# Surrogate-model predictions for materials that may not exist

## interface of SrZr0.5Sn0.5O3 with LaAl0.5Sc0.5O3 (substrate: PbTiO3(001))
an ML model of a dielectric-dependent hybrid with spin–orbit coupling results
remark: this method failed a lab check
band offset VBM(SrZr0.5Sn0.5O3) − VBM(LaAl0.5Sc0.5O3): -0.6 eV

## interface of Na0.5Ag0.5NbO3 with PbSnO3 (substrate: PrScO3(001))
an ML model of a dielectric-dependent hybrid with spin–orbit coupling results
remark: this method failed a lab check
band offset VBM(Na0.5Ag0.5NbO3) − VBM(PbSnO3): 0.1 eV

## PbHfO3/Ca0.5Pb0.5TiO3 on PbSnO3(001)
an ML model of a dielectric-dependent hybrid with spin–orbit coupling results
remark: this method failed a lab check
band offset VBM(PbHfO3) − VBM(Ca0.5Pb0.5TiO3): -0.3 eV

## interface of Ba0.5Pb0.5Zr0.5Ge0.5O3 with Ba0.5Sr0.5ZrO3 (substrate: CaZrO3(001))
an ML model of a dielectric-dependent hybrid with spin–orbit coupling results
remark: this method failed a lab check
band offset VBM(Ba0.5Pb0.5Zr0.5Ge0.5O3) − VBM(Ba0.5Sr0.5ZrO3): 0.9 eV